- Mg5La4Sr (P4/mmm, No. 123): ML-r²SCAN elastic tensor component C13 24 GPa
- BaPtI2Br2O12 (P21/c): ML-r2SCAN shifted to the HSE06 gap threshold energy for direct absorption of 10 per micrometer 4.7 eV
- LaSn3(110) deposited on tetragonal PbTiO3(100): ML-r2SCAN+rVV10 shortest distance across the interface 2.4 Å
- In3Ca4P2Se3Br5 (P-1, No. 2), temp. 300 K: ML-r2SCAN+rVV10 median v_g (heat carriers) 1.5 km s⁻¹
- MnHf6As2 (Imm2, No. 44): ML-r²SCAN spin polarisation of the current 15 %
- Pd4IrCoSc10 (I4/mcm, No. 140): ML-r²SCAN total DOS at the Fermi energy calculated with SOC 0.7 per eV per atom
- CuBa5P3O9F10 (P-1, No. 2): ML-HSE06 estimated E_g^dir 3.2 eV
- CeAlAsO6 (I4/mmm, No. 139): ML-r2SCAN+U magnetisation μ_0M 0.01 T